All values below are estimates from a machine-learned model of what the named method would give, not calculations or measurements. Some random noise has been added.

Q: What is the ML-HSE06 association energy (energy released on pairing, with all species neutral) for the 1NN complex of an extra C atom between lattice sites with Ta occupying one Mo site in bulk 2H-MoS2? A: 0.78 eV.
The predicted neutral complex binding energy for Pd occupying one B site immediately neighbouring Si substituting for N in cubic BN, using ML-HSE06, is 2.22 eV.
The defect-pair binding energy (all species neutral, positive for attraction) that ML-HSE06 assigns to the nearest-neighbour configuration of Ta on the B sublattice and a vacancy on the N sublattice in BN (F-43m) is about 4.2 eV.
For a system consisting of a single S atom replacing N immediately neighbouring one Ag atom in an interstitial position in bulk hexagonal BN, the ML-HSE06 defect binding energy (pair and separate parts all uncharged, positive means bound) is 1.0 eV.
With ML-HSE06, the binding energy (drop in energy from two distant neutral defects to one neutral pair) for a single Au interstitial and an extra B atom between lattice sites side by side in anatase TiO2 is 1.2 eV.
The value we adopt for the ML-HSE06 neutral binding energy (referenced to the two isolated neutral defects, positive if pairing is favoured) of Ti substituting for Sc with a single Ti atom replacing Sc as its nearest neighbour in bixbyite Sc2O3 is 0.7 eV.
Method: ML-HSE06; property: neutral binding energy (referenced to the two isolated neutral defects, positive if pairing is favoured); structure: a pair of adjacent defects in Y2O3 (Ia-3) comprising an interstitial vanadium atom and an interstitial Ta atom; value: 1.50 eV.
In this work, the defect binding energy (pair and separate parts all uncharged, positive means bound) for the first-neighbour pair formed by Ge occupying one Cu site and a single As atom replacing O in Cu2O (Pn-3m) at the ML-HSE06 level is 1.2 eV.
With exchange and correlation described by ML-HSE06, the neutral-pair binding energy for the Re_Cu substitutional defect and C at a site normally held by O in adjacent positions in the cuprite Cu2O lattice is 2.55 eV.
Turning to a complex of the Nb_i defect and the W_i defect at nearest-neighbour separation in orthorhombic Si2N2O, the ML-HSE06 neutral-pair binding energy (positive when the pair is more stable than its separate neutral parts) amounts to 2.7 eV.
Within ML-HSE06, the defect-pair binding energy for the nearest-neighbour pair of Cl at a site normally held by N and a single Nb atom replacing B in cubic BN (remark: all defects neutral) comes to -0.2 eV.
Question: For Bi occupying one Te site paired with an extra Li atom between lattice sites at nearest-neighbour distance in zinc-blende ZnTe, what is the defect binding energy (pair and separate parts all uncharged, positive means bound) in ML-HSE06? Answer: 2.43 eV.
In this work, the binding energy (cost of moving the two defects far apart, all species neutral) for monolayer WSe2 containing Si at a site normally held by Se and an added Li atom on top of the layer as nearest neighbours at the ML-HSE06 level is 2.3 eV.
Based on ML-HSE06, the pair binding energy (neutral charge states, negative if unbound) for one Pt atom in an interstitial position paired with C at an interstitial site at nearest-neighbour distance in 4H-SiC is estimated at about 2.7 eV.
The ML-HSE06 functional places the binding energy (drop in energy from two distant neutral defects to one neutral pair) for zinc-blende ZnS with a single Na interstitial sitting right next to the Nb-on-Zn substitution at 0.51 eV.
